Surrogate-model predictions

| compound | system | theory | binding energy of the complex (EF = Ev + Eg/2, positive means attraction) [eV] |
|---|---|---|---|
| bixbyite Sc2O3 | Sr atom occupying a Sc lattice site next to a Sc vacancy (Sr_Sc–V_Sc) | estimated HSE06 | -0.43 |